Predictions of a model fitted to DFT for real and hypothetical materials (not calculations)

ML-r²SCAN+rVV10 gives YHCl in bilayer form (remark: this method failed a lab check) an interlayer separation energy of 0.23 J/m^2.

ML-r²SCAN+rVV10 predicts that NbRuS4 in bilayer form (remark: this method failed a lab check) has an interlayer separation energy of 0.37 J/m^2.

ML-r²SCAN+rVV10 gives MnSb2F12 in bilayer form (remark: this method failed a lab check) an interlayer separation energy of 0.28 J/m^2.

ML-r²SCAN+rVV10 gives OsS2 in bilayer form (remark: this method failed a lab check) an interlayer separation energy of 0.45 J/m^2.

ML-r²SCAN+rVV10 gives bilayer CuTeBr (remark: this method failed a lab check) an interlayer separation energy of 0.32 J/m^2.

ML-r²SCAN+rVV10 gives MnGeCl in bilayer form (remark: this method failed a lab check) an interlayer separation energy of 0.30 J/m^2.

ML-r²SCAN+rVV10 predicts that TaCa2Te3 in bilayer form (remark: this method failed a lab check) has an interlayer separation energy of 0.34 J/m^2.

ML-r²SCAN+rVV10 predicts that CuSeF2O2 in bilayer form (remark: this method failed a lab check) has an interlayer separation energy of 0.37 J/m^2.

ML-r²SCAN+rVV10 gives AlGeTe in bilayer form (remark: this method failed a lab check) an interlayer separation energy of 0.24 J/m^2.

ML-r²SCAN+rVV10 predicts that Sb2PdO6 in bilayer form (remark: this method failed a lab check) has an interlayer separation energy of 0.48 J/m^2.

ML-r²SCAN+rVV10 gives I2Te2Se in bilayer form (remark: this method failed a lab check) an interlayer separation energy of 0.27 J/m^2.

ML-r²SCAN+rVV10 predicts that NbPdTe5 in bilayer form (remark: this method failed a lab check) has an interlayer separation energy of 0.36 J/m^2.

ML-r²SCAN+rVV10 predicts that bilayer Nb2GeSe4 (remark: this method failed a lab check) has an interlayer separation energy of 0.34 J/m^2.

ML-r²SCAN+rVV10 predicts that PbBi2S4 in bilayer form (remark: this method failed a lab check) has an interlayer separation energy of 0.28 J/m^2.

ML-r²SCAN+rVV10 predicts that AgIO3 in bilayer form (remark: this method failed a lab check) has an interlayer separation energy of 0.74 J/m^2.

ML-r²SCAN+rVV10 predicts that bilayer AlGaI (remark: this method failed a lab check) has an interlayer separation energy of 0.21 J/m^2.

ML-r²SCAN+rVV10 gives Ga2Te5 in bilayer form (remark: this method failed a lab check) an interlayer separation energy of 0.28 J/m^2.

ML-r²SCAN+rVV10 gives bilayer Nb2SnTe7 (remark: this method failed a lab check) an interlayer separation energy of 0.34 J/m^2.

ML-r²SCAN+rVV10 predicts that SbS2Cl2 in bilayer form (remark: this method failed a lab check) has an interlayer separation energy of 0.22 J/m^2.

ML-r²SCAN+rVV10 predicts that SbAsO4 in bilayer form (remark: this method failed a lab check) has an interlayer separation energy of 0.44 J/m^2.

ML-r²SCAN+rVV10 gives ScOBr in bilayer form (remark: this method failed a lab check) an interlayer separation energy of 0.21 J/m^2.

ML-r²SCAN+rVV10 predicts that bilayer OsLi2Cl6 (remark: this method failed a lab check) has an interlayer separation energy of 0.22 J/m^2.

ML-r²SCAN+rVV10 gives TeSe2 in bilayer form (remark: this method failed a lab check) an interlayer separation energy of 0.30 J/m^2.

ML-r²SCAN+rVV10 predicts that MgBiTe2F in bilayer form (remark: this method failed a lab check) has an interlayer separation energy of 0.31 J/m^2.